Machine-learning estimates, not calculations

[ML-r²SCAN+rVV10] rhombohedral ScCl3(0001) deposited on hexagonal MoTe2(0001): interface separation energy = 0.25 J/m2
[ML-r²SCAN+rVV10] tetragonal CuMnAs(001) deposited on CsCl-type TmTl(111): interface separation energy = 2.5 J/m2
[ML-r²SCAN+rVV10] orthorhombic TiGe2(111) deposited on fcc Co(110): interface separation energy = 3.63 J/m2
[ML-r²SCAN+rVV10] WC-type MoP(10-10) deposited on tetragonal Hf2Ge(101): interface separation energy = 3.14 J/m2
[ML-r²SCAN+rVV10] Pm-3m RbCaF3(100) on Fm-3m CaS(100): interface separation energy = 0.64 J/m2
[ML-r²SCAN+rVV10] tetragonal CuInSe2(101) deposited on tetragonal La2Pd2O5(100): interface separation energy = 1.1 J/m2
[ML-r²SCAN+rVV10] I41/amd YSi2(103) on P63/mmc Zr(10-10): interface separation energy = 2.99 J/m2
[ML-r²SCAN+rVV10] hexagonal TaS2(0001) deposited on L12 ScRh3(111): interface separation energy = 2.61 J/m2
[ML-r²SCAN+rVV10] antifluorite Rh2P(111) deposited on trigonal La2O3(01-11) (remark: this method failed a lab check: work of separation): interface separation energy = 1.14 J/m2
[ML-r²SCAN+rVV10] orthorhombic ScSi(111) deposited on tetragonal BaNb4O6(001): interface separation energy = 1.61 J/m2
[ML-r²SCAN+rVV10] γ′-Cu3Al(001) deposited on tetragonal WO3(001) (remark: this method failed a lab check: work of separation): interface separation energy = 1.13 J/m2
[ML-r²SCAN+rVV10] Fm-3m HfB12(111) on P42/mnm CoGa3(111): interface separation energy = 2.85 J/m2
[ML-r²SCAN+rVV10] trigonal Te(10-10) deposited on SnSe(100) [Pnma]: interface separation energy = 0.31 J/m2
[ML-r²SCAN+rVV10] cubic InAs(110) deposited on rhombohedral KErTe2(10-14): interface separation energy = 0.49 J/m2
[ML-r²SCAN+rVV10] β-W(111) deposited on monoclinic Co2Al9(101): interface separation energy = 4.9 J/m2
[ML-r²SCAN+rVV10] C2/c Ta6S(001) on P-31c Ti3O(0001): interface separation energy = 4.51 J/m2